Surrogate-model predictions for possibly hypothetical materials (not calculations):

La3ZnAl3Ge2 (P-62m)
functional: ML-r2SCAN+rVV10
bulk modulus: 70 GPa